Approximate values from a learned model:

Zn2MnS3 in Cc, interstitial Ag by an ML model of the study of a defect (r2SCAN, against HSE06's band edges) (remark: further charges may be stable) => ΔH$_{f}$ of the defect at E$_{F}$ = E$_{VBM}$ + E$_{g}$/2 in its most favorable growth limit 1.83 eV
Mn1 O4 Rb1 in P2$_{1}$/c, nitrogen substitutional on oxygen (NO), in the growth environment that most promotes this defect by ML-r2SCAN with HSE06 band edges (remark: further charges may be stable) => formation energy (E$_{F}$ = E$_{g}$/2) 3.83 eV
N6 Sc1 Y5 in C2/m, magnesium substitutional on scandium (MgSc), in the growth environment that most promotes this defect by ML-r2SCAN with HSE06 band edges (remark: further charges may be stable) => formation energy (E$_{F}$ = E$_{g}$/2) 0.98 eV
Cu1 Ga3 Se2 Te2 in P$\bar{3}$m1, copper self-interstitial (Cu$_{i}$) by an ML model of the study of a defect (r2SCAN+rVV10, against HSE06's band edges) (remark: further charges may be stable) => ΔH$_{f}$ of the defect at E$_{F}$ = E$_{VBM}$ + E$_{g}$/2 in its most favorable growth limit 0.98 eV
As2 Pd1 Sr3 in Pnma, interstitial hydrogen atom (H$_{i}$) by an ML model of the study of a defect (r2SCAN+rVV10, against HSE06's band edges) (remark: further charges may be stable) => ΔH$_{f}$ of the defect at E$_{F}$ = E$_{VBM}$ + E$_{g}$/2 in its most favorable growth limit 0.54 eV
Ga1 N1 in P6$_{3}$mc, zinc substitutional on gallium (ZnGa), in the growth environment that most promotes this defect by ML-r2SCAN with HSE06 band edges (remark: further charges may be stable) => formation energy (E$_{F}$ = E$_{g}$/2) 1.53 eV
SrGa2O4 in P21/c, N on O's site by an ML model of the study of a defect (r2SCAN, against HSE06's band edges) (remark: further charges may be stable) => ΔH$_{f}$ of the defect at E$_{F}$ = E$_{VBM}$ + E$_{g}$/2 in its most favorable growth limit 2.23 eV
Cs1 Lu1 Mg1 Te3 in Cmcm, tellurium vacancy (VTe), in the growth environment that most promotes this defect by ML-r2SCAN with HSE06 band edges (remark: further charges may be stable) => formation energy (E$_{F}$ = E$_{g}$/2) 1.31 eV